Surrogate-model predictions

| compound | theory | remark | interfacial work of separation [J/m²] |
|---|---|---|---|
| SrSn(010)/CuBS2(110) | ML-predicted r²SCAN+rVV10 | this method failed a lab check: work of separation | 0.8 |
| Pm-3m LaSn3(111) on P63/mmc Pt2B(0001) | ML-predicted r²SCAN+rVV10 | - | 3 |
| HfRu(110)/cubic PbTiO3(110) | ML-predicted r²SCAN+rVV10 | this method failed a lab check: work of separation | 3.2 |
| RbI(100)/LaSF(001) | ML-predicted r²SCAN+rVV10 | - | 0.2 |